Predictions of a model fitted to DFT for materials that may not exist.

Within ML-r2SCAN+rVV10, Mn2CTe2 [R-3m] is found to have an ε″(633 nm) of 17.2.
Within ML-r2SCAN, Au3Ti [P63/mmc] is found to have an ε″(633 nm) of 18.4.
Within ML-r2SCAN, NbFe2Ge2 [I4/mmm] is found to have an ε″(633 nm) of 20.0.
Within ML-r2SCAN, CrRh2Zn [Fm-3m] is found to have an ε″(633 nm) of 33.1.
Li2CuGe [F-43m] was studied in ML-r2SCAN, where its ε″(633 nm) equals 1.0.
Within ML-r2SCAN, Mo3NiB3 [Cmcm] is found to have an ε″(633 nm) of 28.3.
La2Mg2Nb3In2Ir5 [Pmmn] was studied in ML-r2SCAN, where its ε″(633 nm) equals 21.5.
Hf3Zn3Se [Fd-3m] was studied in ML-r2SCAN, where its ε″(633 nm) equals 16.8.
NiSe2 (nickel diselenide) [R-3m] was studied in ML-r2SCAN+rVV10, where its ε″(633 nm) equals 19.9.
Within ML-r2SCAN, Sc2Pd [Pnma] is found to have an ε″(633 nm) of 15.8.
V3SbN [Pmm2] was studied in ML-r2SCAN, where its ε″(633 nm) equals 23.3.
YBi12Te3 [Ia-3] was studied in ML-r2SCAN, where its ε″(633 nm) equals 34.4.